Neural-network predictions for real and hypothetical materials:

Crystal & Functional & Gibbs free energy of grain boundary segregation [eV] \\
\hline
Ni(Cd) alloy at 550 K & ML-DFT (r2SCAN) & -0.73 \\
Ta(Tc) alloy at 400 K & ML-DFT (r2SCAN) & -0.23 \\
Co(S) alloy at 800 K & ML-DFT (r2SCAN) & -1.02 \\
Au(Os) alloy at 600 K & ML-DFT (r2SCAN) & -0.10 \\
Al(H) alloy at 400 K & ML-DFT (r2SCAN) & -0.23 \\
Li in Al at 400 K & ML-DFT (r2SCAN) & -0.24 \\
Ag(Sb) alloy at 400 K & ML-DFT (r2SCAN) & -0.20 \\
Rh(P) alloy at 600 K & ML-DFT (r2SCAN) & -1.48 \\
Cu(Mg) alloy at 650 K & ML-DFT (r2SCAN) & -0.46 \\
C in Pd at 750 K & ML-DFT (r2SCAN) & -0.22 \\
Re in Al at 450 K & ML-DFT (r2SCAN) & -0.30 \\
Al(Ru) alloy at 650 K & ML-DFT (r2SCAN) & -0.48 \\
W(Pt) alloy at 400 K & ML-DFT (r2SCAN) & -1.75 \\
W(Be) alloy at 850 K & ML-DFT (r2SCAN) & -1.82 \\
In in Rh at 800 K & ML-DFT (r2SCAN) & -0.52 \\
Ga in Au at 500 K & ML-DFT (r2SCAN) & -0.29 \\